Machine-learning estimates for real and hypothetical materials (not calculations):

[ML-r2SCAN with HSE06 band edges] Ti5Sn3 on GaN(000-1) (remark: this method failed a lab check): electron barrier = 0.84 eV